Properties predicted by machine learning for real and hypothetical materials.

Ge₄SiO₄Se₆ (110) (I4̄, No. 82), from the bulk band edges
functional: ML-HSE06
IP: 7.2 eV

sodium gold hafnium oxide (NaAuHfO₃) (Imma, No. 74), (010) facet
functional: ML-r²SCAN
surface energy σ: 0.7 J m-2

Na₂H₃W₁₀O₂₂ (011) (P1̄, No. 2)
functional: ML-r²SCAN
IP: 4.7 eV

B-ended ScB₂(112̄1) (aluminium diboride type)/Tl(0001) interface
functional: ML-r2SCAN+rVV10
remark: this method failed a lab check
interfacial cleavage energy: 1.6 J m-2

IrGa on GaP(001)
functional: ML-r2SCAN with HSE06 band edges
remark: this method failed a lab check
φ_Bn: 1.2 eV

rubidium iron bismuth sulfide (Rb₂₄Fe₇BiS₂₄) (P1̄, No. 2)
functional: ML-r2SCAN+rVV10
CBM effective mass: 22 m0

Ge₂B₂O₅ (P2₁/c, No. 14)
functional: ML-r²SCAN
remark: without LO-TO splitting
highest phonon wavenumber at q = 0 (without LO–TO splitting): 1433 cm⁻¹

N₁₆H₁₉BrO₃S (P1, No. 1)
functional: ML-r2SCAN+rVV10
estimated VBM–CBM gap: 4.1 eV

thulium copper silicide (Tm₃Cu₄Si₄) (Immm, No. 71)
functional: ML-r²SCAN
remark: 4f levels left out
estimated VBM–CBM gap: 0.0 eV

TaRh₃/SiGe(110)
functional: ML-r2SCAN with HSE06 band edges
remark: this method failed a lab check
φ_Bn: 0.8 eV

LaCu2Ag3 (P6/mmm)
functional: ML-r²SCAN
ω_p: 5.1 eV

non-crystalline silicon strontium oxynitride (Sr/(Si+Sr) = 0.18, N/(N+O) = 0.09)
functional: ML-HSE06
remark: a learned potential made the glass
estimated bandgap with tail states: 4.8 eV

non-crystalline silicon aluminum boron oxynitride (Al/(Si+Al+B) = 0.26, B/(Si+Al+B) = 0.18, N/(N+O) = 0.6)
functional: ML-r2SCAN+rVV10
remark: a learned potential made the glass
formation energy E_f: -1.8 eV atom⁻¹

Sr2RuSnSi2O10 (P21/c)
functional: ML-HSE06
ε(0): 11

Hf₆Ti₉Bi₁₀Ir₁₅ intermetallic (Amm2, No. 38)
functional: ML-r2SCAN+rVV10
estimated VBM–CBM gap: 0.0 eV

lithium strontium gadolinium sulfide (LiSrGdS₃) (P1, No. 1)
functional: ML-PBEsol
formation energy: -2.0 eV atom⁻¹

La₆Ta₈Ge₂RhAu₂C (Pmmm, No. 47)
functional: ML-r²SCAN
bulk modulus B: 104 GPa

copper niobium oxide (CuNbO₄) (P2/c, No. 13)
functional: ML-r2SCANh
ε(0): 30

SnCl4 (P-1), (011) surface
functional: ML-r2SCAN+rVV10
surface energy σ: 0.1 J m-2

Si₂N₂O(110) (sinoite type)/Ni(111) interface
functional: ML-r2SCAN+rVV10 with HSE06 band edges
φ_Bn: 4.3 eV

Cu2SiS3 (Imm2)
functional: ML-r2SCAN+rVV10
CBM effective mass: 0.4 m0

Ir(001) on MgTiO3(10−14) (ilmenite structure)
functional: ML-r2SCAN+rVV10 with HSE06 band edges
φ_Bn: 1.7 eV

1L-MoTe₂/Ti₃C₂Cl₂
functional: ML-r2SCAN+rVV10 with HSE06 band edges
remark: this method failed a lab check
φ_Bn: 0.9 eV

NaEuGeS4 (C2)
functional: ML-HSE06
estimated VBM–CBM gap: 1.2 eV

1L-PdSe₂/Co(101̄0)
functional: ML-r2SCAN+rVV10
unrelaxed work of adhesion: 3.6 J m-2

CuBe₂O₂F (R3̄m, No. 166)
functional: ML-r2SCAN+U
CBM effective mass: 0.8 m0

cesium telluride (Cs₂Te₅) (Cmcm, No. 63), Se on the Te site (Se_{Te}), in the growth that favours it most
functional: ML-r2SCAN with HSE06 band edges
remark: further charges may be stable
defect formation energy at mid-gap: 0.0 eV

In0.75Ga0.25P/In0.875Al0.125As on GaSb(110)
functional: ML-HSE06 + SOC
remark: this method failed a lab check
valence band offset of In₀.₇₅Ga₀.₂₅P with respect to In₀.₈₇₅Al₀.₁₂₅As: -0.1 eV

lanthanum yttrium aluminum nitride (La₁₂YAl₃N₆) (P4/mmm, No. 123)
functional: ML-r²SCAN
formation energy: -1.0 eV atom⁻¹

Ca₄As₂Te (Fd3̄m, No. 227)
functional: ML-r2SCAN+rVV10
CBM effective mass: 0.5 m0

non-crystalline Ta₀.₇₅W₀.₂₅O₂.₆₂
functional: ML-r²SCAN
remark: a learned potential made the glass
static relative permittivity: 17

tin sulfide (SnS) (P4/mmm, No. 123), (102) facet
functional: ML-r2SCAN+rVV10
surface energy σ: 0.2 J m-2